Estimates from a network trained on simulations (not calculations).

ML-r2SCAN+rVV10 with HSE06 band edges predicts that a substitutional Si impurity at the Al site in Ba3Al3As5 [R-3c] (remark: further charges may be stable) has an E(0/−) - E_VBM of 1.44 eV.

ML-DFT (r2SCAN) gives Bi2Al2ZrO4Te2 [I4/mmm] a formation enthalpy of -2.04 eV per atom.

ML-DFT (r2SCAN) gives crystalline ZnVN2 on amorphous ZrO2 (remark: a learned potential made the glass; this method failed a lab check) an effective work function of 3.94 eV.

ML-r2SCAN+rVV10 with HSE06 band edges gives interstitial Ga in TeO2 (tellurium dioxide) [Pbca] (at the chemical potential limit most favorable to the defect) (remark: further charges may be stable) a midgap formation energy of 2.38 eV.